Surrogate-model predictions (not simulated directly):

[ML-r²SCAN with spin–orbit coupling] Cs4MgZnGe2 in C2/m: conduction spin splitting = 0.0 meV
[ML-HSE06+D3] tetragonal Rh2Ra3O5I2 in I4/mmm, No. 139: estimated least direct gap = 1.47 eV
[ML-DFT-r2SCAN] Os9ScAl2 in P4/mmm: daylight through a 10 nm film = 15.6 %
[ML-DFT-r2SCAN] orthorhombic PtAgZr4 in Cmmm, No. 65: elastic constant (C66) = 58.2 GPa